# Properties predicted by machine learning for materials that may not exist (not simulated directly)

With ML-r2SCAN+D3, we obtain for amorphous Si₄₀Sb₁₈S₄₂ (remark: a learned potential made the glass) a formation energy of -0.28 eV/atom.

Calculations on a-GeAsSeS (atomic ratio Ge:As:Se:S = 11:17:50:22) with ML-r2SCAN+D3 (remark: a learned potential made the glass) yield a formation energy of -0.07 eV/atom.

Calculations on a-GeAsTeSe (atomic ratio Ge:As:Te:Se = 40:11:23:26) with ML-r2SCAN+D3 (remark: a learned potential made the glass) yield a formation energy of -0.01 eV/atom.

Calculations on amorphous Al66La24Si6Ta4 oxide with ML-r²SCAN (remark: a learned potential made the glass) yield a formation energy of -3.28 eV/atom.

With ML-r2SCAN+D3, we obtain for a-AsSeS (atomic ratio As:Se:S = 37:24:39) (remark: a learned potential made the glass) a formation energy of -0.03 eV/atom.

With ML-r2SCAN+D3, we obtain for amorphous Ge24Si7Ga6Se46S17 (remark: a learned potential made the glass) a formation energy of -0.31 eV/atom.

With ML-r²SCAN, we obtain for a-Si–Al–Y–O–N (16.2 at.% Si, 15.1 at.% Al, 7.3 at.% Y, 52.2 at.% O and 9.2 at.% N) (remark: a learned potential made the glass) a formation energy of -2.86 eV/atom.

Calculations on a-SiAsTeS (atomic ratio Si:As:Te:S = 9:16:35:40) with ML-r2SCAN+D3 (remark: a learned potential made the glass) yield a formation energy of -0.12 eV/atom.

Calculations on amorphous Si46Mg34Ta20 oxynitride with 29% N with ML-r²SCAN (remark: a learned potential made the glass) yield a formation energy of -2.34 eV/atom.

Calculations on a-SbTeS (atomic ratio Sb:Te:S = 37:45:18) with ML-r2SCAN+D3 (remark: a learned potential made the glass) yield a formation energy of -0.07 eV/atom.

With ML-r2SCAN+D3, we obtain for a-SiSbSeS (atomic ratio Si:Sb:Se:S = 24:27:14:35) (remark: a learned potential made the glass) a formation energy of -0.34 eV/atom.

With ML-r2SCAN+D3, we obtain for a-SiAsSeS (atomic ratio Si:As:Se:S = 14:36:27:23) (remark: a learned potential made the glass) a formation energy of -0.21 eV/atom.

Calculations on a-Si–La–Mg–O (16.9 at.% Si, 15.8 at.% La, 4.9 at.% Mg and 62.4 at.% O) with ML-r²SCAN (remark: a learned potential made the glass) yield a formation energy of -3.32 eV/atom.

With ML-r²SCAN, we obtain for amorphous Si68Ti32 oxynitride with 33% N (remark: a learned potential made the glass) a formation energy of -2.25 eV/atom.

With ML-r2SCAN+D3, we obtain for a-SiAsTeSe (atomic ratio Si:As:Te:Se = 5:24:40:31) (remark: a learned potential made the glass) a formation energy of 0.02 eV/atom.

With ML-r²SCAN, we obtain for a-Si–Y–O–N (25.3 at.% Si, 12.5 at.% Y, 47.9 at.% O and 14.3 at.% N) (remark: a learned potential made the glass) a formation energy of -2.73 eV/atom.